These calculated values have been blurred a little, so none is exact.

Note on the Sr_Hf-F_i complex in baddeleyite-type HfO2 (remark: Sr_Hf–F_i(-1) can rearrange into a lower defect; the host may rearrange around Sr_Hf–F_i(-1); Sr_Hf–F_i can rearrange into a lower defect): metastable (1−/2−) defect level below the bottom of the conduction band with approximate DFT-HSE06 is 2.7 eV.
The entry for Ni alloyed with Te (T = 800 K) records the approximate DFT-r2SCAN GB segregation energy at the energetically preferred site as about -1.46 eV.
The energy at the top of the highest solute-atom jump obtained with approximate DFT-r2SCAN for vacancy-mediated C diffusion on the O sublattice in bixbyite Y2O3 (Ia-3, cubic, charge state -2) (remark: At the highest saddle the closed shell isn't the lowest electronic state) is 2.54 eV.
The approximate DFT-r2SCAN result for the complex binding energy ((F_S-W_Mo)^1+ from F_S^1+ + W_Mo^0, > 0 is attractive) of the F_S-W_Mo complex in molybdenite (MoS2) (P63/mmc, hexagonal) is about -0.31 eV.
With the approximate DFT-r2SCAN functional, the 3D migration energy barrier Em for interstitial Au (Au_i) diffusion in rock-salt MgO (Fm-3m, cubic, charge state +1) works out to 0.20 eV.
The approximate DFT-HSE06 value of the complex binding energy (neutral defects, > 0 is attractive) for Sc on Si's site next to interstitial H in 4H-SiC (P63mc) is about 3.2 eV.
Approximate r2SCAN+rVV10 with HSE06 band edges CBO (MoSe2 relative to SnSb2Te4) for a vertical MoSe2/SnSb2Te4 heterostructure of monolayers: 1.02 eV.
Entry for vacancy-mediated S diffusion on the O sublattice in corundum Al2O3 (R-3c, rhombohedral, charge state +2): approximate DFT-r2SCAN 3D migration energy barrier Em = 2.51 eV.
Entry for vacancy-mediated S diffusion on the O sublattice in α-quartz SiO2 (P3221, trigonal, charge state 0) (remark: At the highest saddle the closed shell isn't the lowest electronic state): approximate DFT-HSE06 barrier to migration in the [0 0 1] direction = about 5.5 eV.
For R-3m MgB9N(0001) on P-3m1 MgO2H2(0001), the CBO (MgB9N relative to MgO2H2) at the approximate r2SCAN+rVV10 with HSE06 band edges level of theory is -1.00 eV.
With exchange and correlation described by approximate r2SCAN (VASP, relaxed), the dopant segregation energy referenced to the bulk for Se for Si in plane 1 (site 1, with 1 Ti, 3 Ge and 1 Si as neighbours) at a contact of amorphous Ti0.50(Si,Ge)0.50 on Si0.5Ge0.5, sample 21 is about -2.09 eV.
